Values estimated by a neural network.

an ML model of a dielectric-dependent hybrid with spin–orbit coupling gives the LaScO$_3$/La$_{0.5}$Y$_{0.5}$ScO$_3$ heterojunction on KTa$_{0.5}$Nb$_{0.5}$O$_3$(001) (remark: this method failed a lab check) an electron barrier from the first layer into the second of 0.09 eV.
ML-HSE06 with spin–orbit coupling gives the In$_{0.375}$Ga$_{0.625}$As$_{0.4375}$Sb$_{0.5625}$/In$_{0.625}$Al$_{0.375}$Sb heterojunction on GaAs(001) (remark: this method failed a lab check) an electron barrier from the first layer into the second of 0.04 eV.
ML-DFT-r2SCAN predicts that Ti2AlC on BAs(001) has an interface energy of -0.06 J/m².
ML-r²SCAN+rVV10 gives the orthorhombic perovskite CaMnO$_3$(100)/tetragonal Bi$_2$O$_2$Te(112) interface (remark: this method failed a lab check) a work of separation of 1.28 J/m².
ML-r²SCAN+rVV10 with HSE06 band edges predicts that cubic CoSi(100)/orthorhombic AlGaN$_2$(010) [wurtzite (10-10)] (remark: this method failed a lab check) has an electron barrier of 1.98 eV.
ML-r²SCAN, quasi-harmonic to first order gives ThAl$_4$C$_4$ [P$\bar{3}$m1] a mean linear thermal expansion at 300 K by r2SCAN of 5.9 10⁻⁶/K.
ML-DFT-r2SCAN predicts that Ca3NiSi3 [Cmcm] has a bulk modulus of 65 GPa.
ML-r²SCAN+U, with HSE06's ε∞ predicts that CoP2O6 [P-31m] has a static dielectric constant of 8.9.
ML-DFT-r2SCAN predicts that a neutral Va(Al) center in NdNi₂Al₃ [P6/mmm] (in the aluminum-rich limit) has a formation energy of 2.48 eV.
ML-DFT-r2SCAN gives MgAl$_2$Ga$_6$Au$_3$ [Cc] a bulk modulus of 85 GPa.
ML-DFT-r2SCAN gives the (113) surface of HfZr2Fe3 [P4/mmm] a surface energy of 2.26 J/m².
ML-DFT-HSE06 predicts that CsCuSiTe$_3$ [P4cc] has an estimated band gap of 1.78 eV.
ML-r²SCAN+rVV10 predicts that glassy Hf$_{0.78}$La$_{0.15}$Ta$_{0.07}$O$_{1.96}$ (remark: a learned potential made the glass) has a Young's modulus of 132 GPa.
ML-r²SCAN+rVV10 with HSE06 band edges predicts that cubic Ca(111)/high-temperature BaSiO$_3$(001), coincidence cell 2 (remark: this method failed a lab check) has an electron barrier of 0.75 eV.
ML-DFT-r2SCAN gives the BaMgZnSi$_2$O$_7$(10$\bar{1}$) surface [P$\bar{1}$] a surface energy of 0.81 J/m².
ML-DFT-PBEsol predicts that Ta$_2$Zn$_2$Ir$_3$Os$_3$W$_2$ [I$\bar{4}$m2] has a phonon-limited resistivity at 300 K of 22.7 μΩ cm.
ML-r²SCAN+rVV10 gives amorphous Zr72Hf16Fe12 oxide (remark: a learned potential made the glass) a formation energy of -3.54 eV/atom.
ML-G0W0 with spin-orbit coupling gives Rb3Nb3FeTe6S2 [P63/mmc] an estimated band gap of 0.69 eV.
ML-DFT-HSE06 gives glassy Si$_{0.41}$Ta$_{0.31}$Y$_{0.28}$O$_{2.015}$ (remark: a learned potential made the glass) an estimated gap with tail states of 5.15 eV.
ML-DFT-r2SCAN predicts that TbNiGeC [C2/m] has a bulk modulus of 130 GPa.
ML-DFT-r2SCAN predicts that EuB$_8$P$_5$ [Pmmn] has a formation energy of -0.41 eV per atom.
ML-DFT-r2SCAN predicts that Mg$_8$Ca$_2$Al [Imm2] has a plasma frequency of 4.31 eV.
ML-r²SCAN+rVV10 with HSE06 band edges predicts that single-layer PbI$_2$ on a Ga(010) electrode (remark: this method failed a lab check) has an electron barrier of -0.01 eV.
ML-DFT-r2SCAN gives the La–Ir antisite pair in LaMgIr [Pnma] (charge: 0) an energy to exchange two nearby atoms of 3.78 eV.